Neural-network predictions for known or invented materials:

[ML-r²SCAN+rVV10] 1L-MoSSe (Se side down)/Fe (110) interface: work per unit area to rigidly separate the interface = 1.38 J m⁻²
[ML-r²SCAN] amorphous Zr68Ga18Se14 oxide (remark: a learned potential made the glass): zero-frequency dielectric constant = 19.3
[ML-r²SCAN] orthorhombic Au3Zr4Y2N3 in Cmcm: bare plasma frequency ωpl = 2.73 eV
[ML-r²SCAN] H15C11N9O13 in P21212, neutral N vacancy, N-rich: ΔEf = 0.89 eV
[ML-r²SCAN and r²SCAN+rVV10] monoclinic GeS in P21/m: ε(0) = 27.2
[ML-r²SCAN] NiCdP in F-43m: estimated band-gap energy = 0.00 eV
[ML-r²SCAN with HSE06 band edges] CaAu5/GaN (10-10) (remark: this method failed a lab check): barrier height ΦBn = 0.95 eV
[ML-r²SCAN+rVV10] amorphous Sn53Ga24In23 oxide (remark: a learned potential made the glass): density = 6.42 g/cm³
[ML-HSE] tetragonal Zn2SiO4 in I-42d, Cd substitutional on Zn (remark: further charges may be stable): ε(+/0) − Ev = 0.58 eV
[ML-r²SCAN] tetragonal Cu2Sr3O4F2 in I4/mmm: electron effective mass = 1.00 m0
[ML-r²SCAN with HSE06 band edges] PdH/Ge (100) (remark: this method failed a lab check): barrier height ΦBn = 0.59 eV
[ML-r²SCAN+rVV10] amorphous Ge16Sb9Se45Si30 (remark: a learned potential made the glass): formation energy = -0.16 eV atom⁻¹
[ML-GGA-PBEsol] cubic PbTm3C(100) slab in Pm-3m: γ_surf = 1.14 J m⁻²
[ML-HSE06 + SOC] In0.375Ga0.625As0.8125Sb0.1875/AlAs0.8125Sb0.1875 on InP(110) (remark: this method failed a lab check): CBM of AlAs0.8125Sb0.1875 relative to In0.375Ga0.625As0.8125Sb0.1875 = 0.70 eV
[ML-r²SCAN+rVV10] triclinic C4H9CaCl2N3O11(103) slab in P-1, from the bulk band edges: VBM depth below vacuum = 7.11 eV
[ML-r²SCAN+rVV10] 1L-InSe/HfSiS interface: work per unit area to rigidly separate the interface = 0.30 J m⁻²
[ML-r²SCAN] hexagonal SnAgLa3Te7 in P63 (remark: without LO-TO splitting): maximum zone-center phonon frequency (no LO-TO splitting) = 201 cm^-1
[ML-r²SCAN] triclinic Al8Fe8MnCdMg6O32 in P1: modulus of rigidity (G) = 93 GPa
[ML-r²SCAN] TbO_x-inserted amorphous SiO2/HfO2 at a cation dose of 10.9×10¹⁴ cm⁻² (remark: a learned potential made the glass; this method failed a lab check; the HfO2 is largely crystalline): ΔVT = -0.410 V
[ML-HSE06 + SOC] Al0.0625Ga0.9375As0.25Sb0.75/InxGa1−xAs (x = 0.9375) interface, pseudomorphic on InP(001) (remark: this method failed a lab check): VBM of Al0.0625Ga0.9375As0.25Sb0.75 relative to In0.9375Ga0.0625As = 0.48 eV
[ML-r²SCAN] monoclinic H9RuC24S6N2O3 in P21/c: hole effective mass = 6.2 m0
[ML-r²SCAN] orthorhombic Zn2CdP12Au2 in Cmmm, at 300 K: isotopically pure lattice thermal conductivity = 1.10 W m⁻¹ K⁻¹
[ML-r²SCAN+rVV10] orthorhombic Mn3Fr2Se4 in Ibam, at 300 K: isotopically pure lattice thermal conductivity = 1.31 W m⁻¹ K⁻¹
[ML-r²SCAN+rVV10 with HSE06 band edges] monolayer SnSe on HfSiS (remark: this method failed a lab check): barrier height ΦBn = 1.30 eV